A fitted model's guesses for materials that may not exist (not simulated directly):

When ScMg4Ir5 (P4/mmm) is calculated with ML-r2SCAN, the elastic modulus is 202 GPa.
We ran ML-r2SCAN on Ba5YAg2Au2 (I-4m2) and found that its S-wave velocity VS is 1.26 km s⁻¹.
When Ti5GaZn3 (P6_3/mcm) is calculated with ML-r2SCAN, the imaginary part of the interband dielectric function at 0.75 eV is 43.5.
When HfTa2Ir15 (R-3m) is calculated with ML-r2SCAN, the estimated E_gap with SO coupling is 0.00 eV.